Machine-learning estimates, not calculations

ML-DFT-r2SCAN gives Re diffusing interstitially in hexagonal silicon carbide (SiC) (space group P6₃mc) (4H, 1- charge state) a migration barrier of 2.35 eV.
ML-estimated DFT-r2SCAN gives Fe migration by the interstitial mechanism in BeO (space group P63mc) (wurtzite, charge +3) a migration barrier of 1.89 eV.
estimated DFT-r2SCAN gives Cu diffusing interstitially in cubic yttria (Y₂O₃) (space group Ia-3) (bixbyite, 2+ charge state) a migration barrier of 0.83 eV.